PdPbO4 [Pnma], (001) surface, from the bulk band edges / ML-r²SCAN / ionization energy 7.5 eV
K6ZnSe4 [P6_3mc, no. 186], (11-22) face, from the bulk band edges / ML-r2SCAN+rVV10 / ionization energy 3.3 eV
NiScAlS4 [Cc, no. 9], (1 0 -1) face, from the bulk band edges / ML-r2SCAN+rVV10 / ionization energy 5.9 eV
GaN [Fm-3m], (311) surface, from the bulk band edges / ML-r²SCAN / ionization energy 6.0 eV
Cs2Se [P42/mnm], (100) surface, from the bulk band edges / ML-HSE06 / ionization energy 3.0 eV
Ca10Si3Sn2S20 [P2/m, no. 10], (0 0 1) face, from the bulk band edges / ML-HSE06 / ionization energy 6.1 eV
Ca4SnSe2S3 [P4/nmm, no. 129], (0 0 1) face, from the bulk band edges / ML-HSE06 / ionization energy 4.0 eV
C8H5ClN2O2 [P2_1/c, no. 14], (1 0 -1) face, from the bulk band edges / ML-HSE06 / ionization energy 6.2 eV
C13H11NO4 [P-1, no. 2], (0 0 1) face, from the bulk band edges / ML-r²SCAN / ionization energy 5.5 eV
Rh2SnSiTe4 [C2], (010) surface, from the bulk band edges / ML-HSE06 / ionization energy 4.9 eV
Sr2PdIrO6 [C2/m, no. 12], (2 2 1) face, from the bulk band edges / ML-HSE06 / ionization energy 6.0 eV
HgV3O8 [Iba2, no. 45], (1 1 0) face, from the bulk band edges / ML-HSE06 / ionization energy 7.8 eV
YGa3N4 [Cm, no. 8], (0 1 0) face, from the bulk band edges / ML-r²SCAN / ionization energy 4.3 eV
Ca4MoO6 [C2/c, no. 15], (1 0 0) face, from the bulk band edges / ML-r2SCAN+U / ionization energy 2.4 eV
Be2AlO2N [P3m1, no. 156], (11-20) face, from the bulk band edges / ML-HSE06 / ionization energy 6.6 eV
SrZnCl4 [Pbcn, no. 60], (0 1 0) face, from the bulk band edges / ML-r2SCAN+rVV10 / ionization energy 7.9 eV
Ti3GaTcMoO13 [P-1, no. 2], (0 1 3) face, from the bulk band edges / ML-HSE06 / ionization energy 7.4 eV
BaSH·4H2O [P2_1/c, no. 14], (1 1 -1) face, from the bulk band edges / ML-HSE06 / ionization energy 5.5 eV
BiGa2AlO6 [C2/c, no. 15], (1 1 1) face, from the bulk band edges / ML-r²SCAN / ionization energy 6.4 eV
PbYVO5 [C2/m], (11-1) surface, from the bulk band edges / ML-HSE06 / ionization energy 6.2 eV
Sc(NO3)3 [P21/c], (111) surface, from the bulk band edges / ML-HSE06 / ionization energy 9.4 eV
Be2La2O2Se3 [C2/m, no. 12], (2 0 -1) face, from the bulk band edges / ML-r2SCAN+rVV10 / ionization energy 5.3 eV
CaSeO3 [P21/c], (10-1) surface, from the bulk band edges / ML-HSE06 / ionization energy 7.3 eV
TiCe2O6 [P42/mnm], (110) surface, from the bulk band edges / ML-r2SCAN+U / ionization energy 6.9 eV